Machine-learning estimates, not calculations

zinc-blende gallium arsenide in F4̄3m, no. 216, As–Li defect pair (AsGa–LiGa)
functional: ML-predicted HSE06
E_bind (energy released on pairing) for neutral pair from neutral constituents: 2.24 eV

monoclinic HfO2 in P21/c, Mo on Hf's site next to interstitial O
functional: ML-HSE06
E_bind (energy released on pairing) for Mo_Hf• + Oᵢ′′ ⇌ (Mo_Hf–Oᵢ)′: 0.72 eV

HfZrO₄ (HZO) in Pc, no. 7, Ga–In defect pair (GaO–InZr), ordered alloy phase
functional: estimated HSE06
E_bind (energy released on pairing) for neutral pair from neutral constituents: 3.09 eV

4H-silicon carbide, Pd–Te defect pair (PdC–TeC)
functional: surrogate HSE06
E_bind (energy released on pairing) for Pd_C′ + Te_C• ⇌ (Pd_C–Te_C)×: 1.53 eV

cubic Y2O3 in Ia-3, P on Y's site next to interstitial Fe
functional: estimated HSE06
E_bind (energy released on pairing) for Fermi energy at the conduction band edge: 1.58 eV

beta-Si3N4 in P63/m, P on Si's site next to interstitial Be
functional: ML-estimated HSE06
E_bind (energy released on pairing) for neutral pair from neutral constituents: 2.85 eV

A-lanthana, complex formed by a Mn interstitial and a vanadium interstitial
functional: ML-HSE06
E_bind (energy released on pairing) for Mnᵢ•••• + vanadiumᵢ••• ⇌ (Mnᵢ–vanadiumᵢ)•••••••: -1.4 eV

monoclinic zirconium dioxide, B–vacancy defect pair (BZr–VO)
functional: ML-predicted HSE06
E_bind (energy released on pairing) for B_Zr′ + V_O• ⇌ (B_Zr–V_O)×: 1.03 eV

diamond-cubic Ge in Fd-3m, In on Ge's site next to interstitial Co
functional: surrogate HSE06
E_bind (energy released on pairing) for Fermi energy at mid-gap: 0.38 eV

zinc-blende cadmium telluride in F4̄3m, no. 216, C–Fe defect pair (C_Te–Feᵢ)
functional: estimated HSE06
E_bind (energy released on pairing) for C_Te′′ + Feᵢ• ⇌ (C_Te–Feᵢ)′: 1.03 eV

2H-MoS2 in P63/mmc, Ga on Mo's site next to Ta on Mo's site
functional: ML-HSE06
E_bind (energy released on pairing) for Fermi energy at the conduction band edge: -1.21 eV

α-quartz germania, F–Cr defect pair (F_O–Crᵢ)
functional: ML-estimated HSE06
E_bind (energy released on pairing) for F_O′ + Crᵢ• ⇌ (F_O–Crᵢ)×: 1.9 eV

wurtzite GaN in P63mc, Br on N's site next to Ca on Ga's site
functional: estimated HSE06
E_bind (energy released on pairing) for Br_N•• + Ca_Ga′ ⇌ (Br_N–Ca_Ga)•: 1.2 eV

MgO (magnesium oxide) in Fm3̄m, no. 225, Al–Zr defect pair (AlMg–ZrMg)
functional: ML-HSE06
E_bind (energy released on pairing) for Al_Mg• + Zr_Mg× ⇌ (Al_Mg–Zr_Mg)•: 0.18 eV

α-aluminum oxide in R3̄c, no. 167, Na–Zn defect pair (NaAl–ZnAl)
functional: estimated HSE06
E_bind (energy released on pairing) for Fermi energy at the conduction band edge: -0.92 eV

CuAu-I ordered InGaAs₂, La–N defect pair (LaIn–NAs), ordered alloy phase
functional: ML-predicted HSE06
E_bind (energy released on pairing) for neutral pair from neutral constituents: 0.56 eV

diamond cubic silicon, complex formed by a H interstitial and a vanadium interstitial
functional: ML-predicted HSE06
E_bind (energy released on pairing) for Hᵢ′ + vanadiumᵢ• ⇌ (Hᵢ–vanadiumᵢ)×: 1.86 eV

ZnTe (zinc telluride) in F4̄3m, no. 216, Si–F defect pair (Si_Zn–Fᵢ)
functional: ML-predicted HSE06
E_bind (energy released on pairing) for Si_Zn•• + Fᵢ′ ⇌ (Si_Zn–Fᵢ)•: 0.93 eV

cubic boron nitride, As–H defect pair (As_B–Hᵢ)
functional: ML-estimated HSE06
E_bind (energy released on pairing) for As_B•• + Hᵢ• ⇌ (As_B–Hᵢ)•••: -1.3 eV

zinc-blende gallium phosphide in F4̄3m, no. 216, C–N defect pair (C_Ga–Nᵢ)
functional: ML-estimated HSE06
E_bind (energy released on pairing) for C_Ga• + Nᵢ× ⇌ (C_Ga–Nᵢ)•: 1.23 eV

InGaZnO₄ (IGZO) in P2/m, no. 10, Hf–F defect pair (Hf_Ga–Fᵢ), ordered alloy phase
functional: ML-predicted HSE06
E_bind (energy released on pairing) for Fermi energy at the conduction band edge: 0.78 eV

beta-gallium(III) oxide, Mo–Sc defect pair (MoGa–ScGa)
functional: ML-HSE06
E_bind (energy released on pairing) for neutral pair from neutral constituents: 0.05 eV

wurtzite beryllium oxide in P6₃mc, no. 186, Ba–W defect pair (BaBe–WBe)
functional: estimated HSE06
E_bind (energy released on pairing) for Fermi energy at the conduction band edge: -0.31 eV

cubic diamond (carbon), Si–Ti defect pair (SiC–TiC)
functional: ML-estimated HSE06
E_bind (energy released on pairing) for Si_C× + Ti_C• ⇌ (Si_C–Ti_C)•: -0.4 eV